{"formula": "Dy5Sc5Zn2Rh4", "sg": "C2", "xc": "ML-DFT-r2SCAN", "remark": "4f levels left out", "predicted band-gap energy [eV]": 0.0}
{"formula": "triclinic SrNb₁₀Ga₂", "sg": "P1, No. 1", "xc": "ML-DFT-r2SCAN", "predicted band-gap energy [eV]": 0.0}